non-crystalline Si0.61Al0.28B0.11O1.06N0.5 | ML-r2SCAN with HSE06's shift (remark: a learned potential made the glass; this method failed a lab check) | predicted Tauc-plot optical bandgap: 5.51 eV
V3Rh on InAs(001) | ML-DFT (r2SCAN) | interfacial energy: 0.88 J m⁻²
CdSe–Zn0.3125Mg0.6875Te heterointerface on CdS0.3125Te0.6875(001) | ML-HSE06 with spin–orbit coupling (remark: this method failed a lab check) | conduction band offset ΔE_c (positive if lower in the first layer): 1.51 eV
non-crystalline MgO–SiO2–Sc2O3 (54.3 mol% MgO, 37 mol% SiO2, 8.7 mol% Sc2O3) | an ML model of a learned potential | ρ_mass: 2.93 g cm⁻³
Pd4In3Bi (I4/mmm), (118) surface | ML-r2SCAN+rVV10 | WF: 4.43 eV
Zn3Co2Si3 (Cmcm) | ML-DFT (r2SCAN) | intraband plasma frequency: 3.86 eV
KBa10SnO7 (P4/mmm) | ML-r2SCAN+rVV10 | predicted E_g: 0.00 eV
RuZn3–GaN (10-10) interface | ML-DFT (r2SCAN) | interfacial energy: 1.57 J m⁻²